Surrogate-model predictions for possibly hypothetical materials.

With ML-r2SCAN with HSE06 band edges, we obtain for a S-for-O substitution (SO) in Y₃ScO₆ (space group R3̄) (under the most favorable growth conditions for the defect) (remark: further charges may be stable) a ΔH_f (E_F = E_VBM + E_g/2) of 1.7 eV.
With ML-r2SCAN, we obtain for Ga₆SiAs₄Te₅ (space group Imm2) a bulk modulus of 46 GPa.
With ML-r2SCAN on a learned potential's paths, we obtain for V_Ra migration in Ra₃SrTi₄O₁₂ (space group I4mm) (ion charge: 2, path: the easiest) an activation energy for migration of 4.3 eV.
Calculations on Ba2PN3 (space group P-1) with ML-r2SCANh yield a static dielectric constant κ of 20.